# Properties predicted by machine learning (not first-principles results)

P-3m1 HfS2(0001) on I4/mcm TlInSe2(110) / ML-r2SCAN+rVV10 / dipole potential step across the interface: 0.62 eV
GaSb(100)/Bi2MoO6(100) / ML-r2SCAN+rVV10 / dipole potential step across the interface: -0.20 eV
ScAlN2(100) [wurtzite (11-20)]/BP(110) / ML-r2SCAN+rVV10 / dipole potential step across the interface: -2.32 eV
RuO2(100)/RuSi(110) / ML-r2SCAN+rVV10 / dipole potential step across the interface: 0.42 eV
Pnma BaI2(001) on R3m InSe(0001) / ML-r2SCAN+rVV10 / dipole potential step across the interface: 0.18 eV
NaBr(110)/Si(100), fit 2 / ML-r2SCAN+rVV10 / dipole potential step across the interface: -1.61 eV
AgScSe2(0001)/CdTe(100) / ML-r2SCAN+rVV10 / dipole potential step across the interface: -0.54 eV
AlB2-type YSi2(11-20)/CaO(100) / ML-r2SCAN+rVV10 / dipole potential step across the interface: 2.26 eV
BaZnF4(010)/Ca2PI(10-14) / ML-r2SCAN+rVV10 / dipole potential step across the interface: -0.68 eV
YN(100)/Ag2BaSnSe4(001) / ML-r2SCAN+rVV10 / dipole potential step across the interface: -1.12 eV
BaAl2Te4(100)/Ba2ZrO4(110) / ML-r2SCAN+rVV10 / dipole potential step across the interface: 0.70 eV
CuAu3(100)/SrO(100) / ML-r2SCAN+rVV10 / dipole potential step across the interface: 2.72 eV
P63/m Si3N4(10-10) on C2/c Al2Ge2O7(11-1) / ML-r2SCAN+rVV10 / dipole potential step across the interface: 0.60 eV
Fm-3m CaS(100) on Pnnm In4Te3(010) / ML-r2SCAN+rVV10 / dipole potential step across the interface: -0.76 eV
Pnma MoO3(100) on P-3m1 Ag2BaS2(0001) / ML-r2SCAN+rVV10 / dipole potential step across the interface: 1.63 eV
AlGaAs2(100) [zincblende (110)]/Au2O3(010) / ML-r2SCAN+rVV10 / dipole potential step across the interface: -1.12 eV
Bi2OS2(001)/NaBr(100) / ML-r2SCAN+rVV10 / dipole potential step across the interface: 0.19 eV
Fm-3m Ca(100) on C2/m Al2O3(100) / ML-r2SCAN+rVV10 / dipole potential step across the interface: 0.55 eV
ZnSe(110)/Bi4Ge3O12(100) / ML-r2SCAN+rVV10 / dipole potential step across the interface: -0.08 eV
TbNiSb(110)/Ga2AsP(100) [zincblende (110)] / ML-r2SCAN+rVV10 / dipole potential step across the interface: -1.07 eV
BaMoO3(100)/GeS(100) / ML-r2SCAN+rVV10 / dipole potential step across the interface: -0.82 eV
CaCN2(01-12)/LaYO3(110) / ML-r2SCAN+rVV10 / dipole potential step across the interface: 0.78 eV
Cu2GeSe3(010)/InGa3N4(010) [wurtzite (11-20)] / ML-r2SCAN+rVV10 / dipole potential step across the interface: 0.54 eV
Pm-3m LaMg(111) on R-3c Al2O3(0001), fit 2 / ML-r2SCAN+rVV10 / dipole potential step across the interface: 0.33 eV
BeTe(111)B/Li3PO4(110), fit 2 / ML-r2SCAN+rVV10 / dipole potential step across the interface: 2.05 eV
LiC(112)/InP(110) / ML-r2SCAN+rVV10 / dipole potential step across the interface: -1.31 eV
AlAs(111)A/CdO(100) / ML-r2SCAN+rVV10 / dipole potential step across the interface: 1.17 eV
F-43m AlSb(110) on P-3m1 Ag2BaS2(0001) / ML-r2SCAN+rVV10 / dipole potential step across the interface: 0.55 eV
GaP(110)/Sb2Te2Se(0001) / ML-r2SCAN+rVV10 / dipole potential step across the interface: 0.26 eV
Im-3m Li(110) on Cmc21 Rb2S3(100) / ML-r2SCAN+rVV10 / dipole potential step across the interface: -0.50 eV
NbGa3(001)/SrTiO3(110) / ML-r2SCAN+rVV10 / dipole potential step across the interface: 0.49 eV
Pnma GdAlO3(110) on R-3m Bi2Se3(0001) / ML-r2SCAN+rVV10 / dipole potential step across the interface: -0.04 eV